A fitted model's guesses for possibly hypothetical materials.

With ML-r2SCAN+rVV10 with HSE06 band edges, we obtain for orthorhombic PbCl2(001)/tetragonal CuGaSe2(110) a ΔEv (PbCl2 relative to CuGaSe2) of -2.55 eV. Calculations on O40 P6 Rb5 Ta5 V4 (Cc, #9) with ML-DFT-HSE06 yield an electronic contribution to the dielectric constant of 3.23. With ML-r2SCAN+rVV10 with HSE06 band edges, we obtain for a chlorine-on-sulfur substitution (Cl(S)) in S3 Sb1 Tl3 (R3m, #160) (optimal growth conditions for forming the defect) (remark: further charges may be stable) a ΔHf (EF = E_VBM + Eg/2) of 0.51 eV. With ML-r2SCAN+rVV10, we obtain for orthorhombic Cr3C2(001) on a Pt5B2(100) [C2/c] substrate (remark: this method failed a lab check) an interfacial work of separation of 4.43 J m-2.